FeSn5Ge2 in I41/amd, #141, (001) surface plane
functional: ML-r2SCAN
surface energy: 0.5 J m⁻²